## V(110) on LiCl(001) (rock salt structure)
ML-r2SCAN+rVV10 with HSE06 band edges results
n-type SBH: 2.8 eV

## bismuth indium telluride Bi3InTe6 in R3m, temperature: 300 K
ML-r2SCAN+rVV10 results
κ_lat without phonon-isotope scattering: 0.8 W/(m·K)

## CsK3Li2Ga2As4 in P-1
ML-r2SCAN+rVV10 results
electron band mass: 0.28 m₀

## glassy Se44Ge33Te23
an ML model of a learned potential results
mass density (ρ): 4.5 g/cm³